A fitted model's guesses for materials that may not exist (not simulated directly).

formula & symmetry & functional & electron mass (along c) [m_e] \\
\hline
tetragonal Na$_{2}$IF & P4/nmm & ML-r2SCAN+rVV10 & 0.34 \\
BiAcO3 & Pna21 & ML-r²SCAN & 1.32 \\
orthorhombic DyAuOTe & Cmme & ML-r²SCAN & 0.84 \\
orthorhombic Ca$_{3}$C$_{3}$Se & Cmmm & ML-r²SCAN & 0.62 \\